Learned estimates of DFT results for possibly hypothetical materials (not first-principles results).

[ML-r2SCAN] InSbF6 (space group C2/m): electron effective mass = 0.9 electron masses
[ML-r²SCAN+rVV10] Re(0001) on MgB2(10−11) (aluminium diboride structure) (remark: this method failed a lab check): work of separation = 3.7 J/m²
[ML-HSE06] amorphous As14Ge17Se64Te5 (remark: a learned potential made the glass): predicted gap without tail states = 2.2 eV
[ML-r2SCAN] Sc3Hf4NbN8 (space group P4/mmm, No. 123): bulk modulus = 262 GPa
[ML-r²SCAN+rVV10 with HSE06 band edges] BeAl2O4(101) with a Hf(0001) overlayer: electron barrier = 3.7 eV
[ML-r2SCAN] Ca in the Cu matrix (T = 500 K): free energy of segregation to grain boundaries = -1.4 eV
[ML-PBEsol] CuFeSe4 (space group P2/m), (011) surface: surface energy = 0.4 J/m²
[ML-r²SCAN, from the Fermi surface] SrSm3Ge4Au2 (space group Cm, No. 8): mean plasma frequency = 2.4 eV